Estimates for ideal, clean interfaces

crystal  functional  remark  W_sep [J m⁻²]
R-3 NaBiO3(0001) on a Pcca BiGaO3(010) substrate  surrogate r²SCAN+rVV10  -  0.62
Pm-3m Pd3Sn(111) on a P42/mnm MoO2(100) substrate  surrogate r²SCAN+rVV10  -  1.13
Fm-3m Al(100) on a Pm-3m TmTl(110) substrate  surrogate r²SCAN+rVV10  -  1.87
Fm-3m La(110) on Pm-3m PrHg(111)  surrogate r²SCAN+rVV10  -  1.94
Fm-3m Na2Te(111) on a Fd-3m Si(111) substrate  surrogate r²SCAN+rVV10  -  0.74
Pm-3m SmRh(110) on a Pnma Ca3SiO(001) substrate  surrogate r²SCAN+rVV10  this method failed a lab check: work of separation  1.33
Sb(0001) on HfSi(111) (FeB structure)  surrogate r²SCAN+rVV10  this method has passed no lab check, and failed one on pairs that react  1.08
P21/m HfTe3(001) on a Pnma PdSi(101) substrate  surrogate r²SCAN+rVV10  -  0.88
Fe(110) on V-ended V3Si(001) (A15 structure)  surrogate r²SCAN+rVV10  this method has passed no lab check, and failed one on pairs that react  4.94
calcium hexaboride-structured LaB6(111)/Y(0001) interface  surrogate r²SCAN+rVV10  this method has passed no lab check, and failed one on pairs that react  2.31
P4/mmm TiAl(101) on Pnma Co2Si(101)  surrogate r²SCAN+rVV10  -  4.6
P6/mmm AlB2(10-11) on P63/mmc Dy(0001)  surrogate r²SCAN+rVV10  -  3.35
zabuyelite-structured Li2CO3(001)/La(001) interface  surrogate r²SCAN+rVV10  this method failed a lab check: a work of adhesion's change between two substrates  0.43
Fd-3m Bi2Ru2O7(111) on P4/mmm FePt(101)  surrogate r²SCAN+rVV10  -  1.85
F-43m BeTe(110) on a P3121 BeF2(10-11) substrate  surrogate r²SCAN+rVV10  -  0.44
R-3m PtCoO2(0001) on a Fd-3m Bi2Ir2O7(110) substrate  surrogate r²SCAN+rVV10  -  3.82